Surrogate-model predictions

We ran estimated r2SCAN+rVV10 on I4/mmm Pt2Si(112) on Pm-3m CoGa(110) and found that its interface separation energy is 3.42 J/m^2.
We ran estimated r2SCAN+rVV10 on Fm-3m LaMg3(111) on P4/mbm Ta3B2(100) and found that its interface separation energy is 3.1 J/m^2.
We ran estimated r2SCAN+rVV10 on AuCu3-type TmIn3 (100) deposited on C15 YNi2 (100) and found that its interface separation energy is 2.81 J/m^2.
We ran estimated r2SCAN+rVV10 on tetragonal Mo3B2 (201) deposited on rhombohedral Ba2NF (10-14) (remark: this method failed a lab check: work of separation) and found that its interface separation energy is 1.75 J/m^2.
We ran estimated r2SCAN+rVV10 on P6/mmm FeSn(10-10) on P-3m1 SrZn2P2(0001) (remark: this method failed a lab check: work of separation) and found that its interface separation energy is 1.12 J/m^2.
We ran estimated r2SCAN+rVV10 on cubic FeCo (110) deposited on orthorhombic Ca2SnO4 (010) (remark: this method failed a lab check: work of separation) and found that its interface separation energy is 2.66 J/m^2.
When cubic CoAl (110) deposited on trigonal Ag2F (01-11) is calculated with estimated r2SCAN+rVV10, the interface separation energy is 2.21 J/m^2.
When monoclinic CuAl (10-1) deposited on trigonal SrMg2Bi2 (0001) is calculated with estimated r2SCAN+rVV10 (remark: this method failed a lab check: work of separation), the interface separation energy is 1.52 J/m^2.
We ran estimated r2SCAN+rVV10 on orthorhombic PtSi (011) deposited on trigonal Sb2Te (0001) and found that its interface separation energy is 0.83 J/m^2.
When Pm-3m YbHg(110) on Pmc21 AlGaN2(110) [wurtzite (10-10)] is calculated with estimated r2SCAN+rVV10 (remark: this method failed a lab check: work of separation), the interface separation energy is 2.4 J/m^2.
When P-3m1 Ti2O(10-10) on P42/ncm AuBr(001) is calculated with estimated r2SCAN+rVV10 (remark: this method failed a lab check: work of separation), the interface separation energy is 2.18 J/m^2.
We ran estimated r2SCAN+rVV10 on tetragonal Ti5Si4 (100) deposited on CaFe2O4-type SrY2O4 (100) (remark: this method failed a lab check: work of separation) and found that its interface separation energy is 2.04 J/m^2.
We ran estimated r2SCAN+rVV10 on Im-3m Na(100) on I4/mmm TiGa3(001) and found that its interface separation energy is 1.02 J/m^2.
When Fm-3m YH2(110) on I-42d CaGeN2(001) is calculated with estimated r2SCAN+rVV10 (remark: this method failed a lab check: work of separation), the interface separation energy is 2.01 J/m^2.
We ran estimated r2SCAN+rVV10 on I4/mmm VNi3(112) on P-3m1 Sb2Te(0001) and found that its interface separation energy is 1.98 J/m^2.
When hexagonal WC (10-10) deposited on hexagonal PdTe (10-10) is calculated with estimated r2SCAN+rVV10, the interface separation energy is 1.54 J/m^2.